1. KBi2CuS4 (space group Cmc21), N on S's site: ML-HSE06 (remark: further charges may be stable) (0/−) CTL above the VBM 0.2 eV
2. TiAl(101) on Sr2TiO4(001) (K2NiF4 structure): ML-r²SCAN+rVV10 (remark: this method failed a lab check) interfacial work of separation 1.4 J/m2
3. amorphous Si₀.₈₈Sr₀.₁₂Ox: ML-r²SCAN (remark: a learned potential made the glass) ΔE_form -3.0 eV/atom
4. crystalline HfSc/a-Al₂O₃ interface: ML-r²SCAN (remark: a learned potential made the glass) unrelaxed work of separation 4.5 J/m2
5. amorphous SiO2/HfO2 with an oxide layer of 75% B and 25% Eu: ML-r²SCAN (remark: a learned potential made the glass; this method failed a lab check; the HfO2 is largely crystalline) V_t shift -0.27 V
6. orthorhombic Cu₆MoZn (space group No. 25): ML-r²SCAN plasma energy 3.7 eV
7. trigonal Fe₂HfLa₇Ca(0001) surface (space group No. 164): ML-r²SCAN vacuum work function 2.7 eV
8. ZnO/Al0.375Ga0.625N on AlN(0001): ML-HSE06+SOC (remark: this method failed a lab check) valence band step from the second layer to the first layer 0.4 eV
9. tetragonal PoAl₃As₂Se₂ (space group No. 115), Al-on-Po antisite defect, under the most favorable growth conditions for the defect: ML-r²SCAN with HSE06 band edges (remark: further charges may be stable) defect formation energy at mid-gap 1.9 eV
10. tetragonal LiH (space group No. 88): ML-r²SCAN static dielectric constant κ 9
11. tetragonal SnTiTb (space group No. 129): ML-PBEsol compression modulus 83 GPa
12. amorphous SmO2 on GaN: ML-r²SCAN with hybrid band edges (remark: a learned potential made the glass; this method failed a lab check; 4f levels left out) conduction band offset (insulator minus the semiconductor) 1.4 eV
13. tetragonal CaCdO₂ (space group No. 129): ML-r²SCAN, without spin-orbit coupling, over all directions electron band mass 0.3 m_0
14. beta-C₃N₄(101̄0) surface: ML-r²SCAN surface energy 0.5 J/m2
15. hexagonal Ni₃N (0001)/rock-salt MgO (100) interface, fit 2: ML-r²SCAN+rVV10 (remark: this method failed a lab check) interfacial work of separation 1.0 J/m2
16. amorphous Ba57Mg24Ti19 oxide: ML-r²SCAN with HSE06's shift (remark: a learned potential made the glass; this method failed a lab check) predicted optical band gap (Tauc) 4.4 eV
17. orthorhombic ordered K₀.₇₅Li₀.₂₅Br (space group No. 49): ML-r²SCAN+rVV10 compression modulus 17 GPa
18. orthorhombic BeSiS₃ (space group No. 20): ML-r²SCAN+rVV10 static dielectric constant κ 7
19. orthorhombic PtIrRhHf (space group No. 47): ML-r²SCAN compression modulus 268 GPa
20. Sb (011̄2) contact to 1L-MoS₂: ML-r²SCAN+rVV10 with HSE06 band edges (remark: this method failed a lab check) Φ_Bn 0.3 eV
21. tetragonal CsTlSe₂H₂ (space group No. 87): ML-r²SCAN+rVV10 valence-band hole effective mass 0.8 m_0
22. orthorhombic Y₃TaO₇ (110)/tetragonal SnO₂ (100) interface: ML-r²SCAN+rVV10 (remark: this method failed a lab check) interfacial work of separation 2.0 J/m2
23. triclinic WHg₇Tl₁₆Se₁₆ (space group No. 1): ML-r²SCAN compression modulus 15 GPa
24. Sr2PdPtRhC2 (space group C2/m): ML-r²SCAN plasma energy 3.5 eV